compound & symmetry & method & estimated band gap [eV] \\
\hline
Ga12O17 & R3m & ML-r²SCAN & 2.4 \\
CaTiAs3 & Cm & ML-r2SCAN+rVV10 & 0.0 \\